Surrogate-model predictions

Calculations on a film of Zr (0001) on V-terminated SrVO3 (001) (cubic perovskite type) with ML-estimated r2SCAN+rVV10 (remark: this method has passed no lab check, and failed one on pairs that react) yield a reversible work per unit area to separate the interface into two free surfaces of 3.63 J m⁻². With ML-estimated r2SCAN+rVV10, we obtain for Ag2ZnSnS4 (103) covered by VRh3 (100) (remark: this method failed a lab check: work of separation) a work per unit area to separate the interface into two free surfaces of 3.16 J m⁻². With ML-estimated r2SCAN+rVV10, we obtain for Ba3In2O6 (001) covered by Ag (110) (remark: this method failed a lab check: work of separation) a work per unit area to separate the interface into two free surfaces of 1.09 J m⁻². With ML-estimated r2SCAN+rVV10, we obtain for a film of Nb (110) on NbSi2 (11−21) (C40 type) (remark: this method has passed no lab check, and failed one on pairs that react) a reversible work per unit area to separate the interface into two free surfaces of 4.19 J m⁻². Calculations on PbBr2 (100) covered by Ni3C (01-12) with ML-estimated r2SCAN+rVV10 (remark: this method failed a lab check: work of separation) yield a work per unit area to separate the interface into two free surfaces of 1.11 J m⁻². With ML-estimated r2SCAN+rVV10, we obtain for Ti2N (110) covered by PtCoO2 (01-12) a work per unit area to separate the interface into two free surfaces of 4.45 J m⁻². With ML-estimated r2SCAN+rVV10, we obtain for SrP (10-10) covered by ScB2 (0001) (remark: this method failed a lab check: work of separation) a work per unit area to separate the interface into two free surfaces of 2.48 J m⁻². With ML-estimated r2SCAN+rVV10, we obtain for a film of Ce (111) on MoN (10−10) (δ-MoN type) (remark: this method has passed no lab check, and failed one on pairs that react) a reversible work per unit area to separate the interface into two free surfaces of 3.16 J m⁻². With ML-estimated r2SCAN+rVV10, we obtain for TbZn (110) covered by Co2FeAl (110) a work per unit area to separate the interface into two free surfaces of 3.2 J m⁻². With ML-estimated r2SCAN+rVV10, we obtain for K2PdCl4 (001) covered by Pd (111) (remark: this method failed a lab check: work of separation) a work per unit area to separate the interface into two free surfaces of 0.45 J m⁻². With ML-estimated r2SCAN+rVV10, we obtain for a film of K (110) on MoSi-terminated Mo3Si (001) (A15 type) (remark: this method has passed no lab check, and failed one on pairs that react) a reversible work per unit area to separate the interface into two free surfaces of 1.07 J m⁻². Calculations on F-43m BP(100) on Fm-3m LiCl(100) with ML-estimated r2SCAN+rVV10 yield a work per unit area to separate the interface into two free surfaces of 0.13 J m⁻². Calculations on In (001) covered by TaSi2 (10-10) with ML-estimated r2SCAN+rVV10 yield a work per unit area to separate the interface into two free surfaces of 2.03 J m⁻². Calculations on F-43m CdTe(110) on Pnma Sb2S3(100) with ML-estimated r2SCAN+rVV10 yield a work per unit area to separate the interface into two free surfaces of 0.2 J m⁻². With ML-estimated r2SCAN+rVV10, we obtain for Ti2O (01-11) covered by RuAl (110) a work per unit area to separate the interface into two free surfaces of 3.86 J m⁻². With ML-estimated r2SCAN+rVV10, we obtain for BaO2 (001) covered by NaMgAs (001) a work per unit area to separate the interface into two free surfaces of 0.45 J m⁻². Calculations on P63/mmc Mo2GaC(0001) on Pnma Cr3C(010) with ML-estimated r2SCAN+rVV10 yield a work per unit area to separate the interface into two free surfaces of 6.42 J m⁻². With ML-estimated r2SCAN+rVV10, we obtain for VB2 (10-12) covered by cubic TaN (100) a work per unit area to separate the interface into two free surfaces of 4.38 J m⁻². With ML-estimated r2SCAN+rVV10, we obtain for P6222 NbGe2(10-10) on Pmc21 ScAlN2(010) [wurtzite (10-10)] (remark: this method failed a lab check: work of separation) a work per unit area to separate the interface into two free surfaces of 2.63 J m⁻². With ML-estimated r2SCAN+rVV10, we obtain for PaIr3 (111) covered by ScRh3 (111) a work per unit area to separate the interface into two free surfaces of 5.19 J m⁻². With ML-estimated r2SCAN+rVV10, we obtain for Nb2O5 (100) covered by PdSi (011) (remark: this method failed a lab check: work of separation) a work per unit area to separate the interface into two free surfaces of 1.11 J m⁻². Calculations on CaO (100) covered by Ta2Se3 (10-1) with ML-estimated r2SCAN+rVV10 (remark: this method failed a lab check: work of separation) yield a work per unit area to separate the interface into two free surfaces of 0.5 J m⁻². With ML-estimated r2SCAN+rVV10, we obtain for P-3m1 SrMg2As2(0001) on Cmc21 Ca3Ti2O7(100) a work per unit area to separate the interface into two free surfaces of 1.35 J m⁻². Calculations on ZrGe2 (021) covered by Co2Si (001) with ML-estimated r2SCAN+rVV10 yield a work per unit area to separate the interface into two free surfaces of 3.02 J m⁻². Calculations on Al (100) covered by bcc W (100) with ML-estimated r2SCAN+rVV10 yield a work per unit area to separate the interface into two free surfaces of 4.87 J m⁻². With ML-estimated r2SCAN+rVV10, we obtain for a film of AgMg (110) on B-terminated MgB2 (0001) (aluminium diboride type) (remark: this method has passed no lab check, and failed one on pairs that react) a reversible work per unit area to separate the interface into two free surfaces of 3.33 J m⁻². Calculations on CaH2 (001) covered by CdF2 (110) with ML-estimated r2SCAN+rVV10 yield a work per unit area to separate the interface into two free surfaces of 1.38 J m⁻². With ML-estimated r2SCAN+rVV10, we obtain for Zn2PN3 (100) covered by GdGaO3 (100) a work per unit area to separate the interface into two free surfaces of 1.22 J m⁻². Calculations on ScF3 (110) covered by Gd2BiO2 (001) with ML-estimated r2SCAN+rVV10 (remark: this method failed a lab check: work of separation) yield a work per unit area to separate the interface into two free surfaces of 1.46 J m⁻². Calculations on HfB12 (111) covered by PtIn2 (111) with ML-estimated r2SCAN+rVV10 yield a work per unit area to separate the interface into two free surfaces of 2.06 J m⁻². Calculations on Ba2CaWO6 (101) covered by Ag3Sn (100) with ML-estimated r2SCAN+rVV10 (remark: this method failed a lab check: work of separation) yield a work per unit area to separate the interface into two free surfaces of 0.85 J m⁻². Calculations on KZnF3 (100) covered by Cu2O (110) with ML-estimated r2SCAN+rVV10 yield a work per unit area to separate the interface into two free surfaces of 1.11 J m⁻².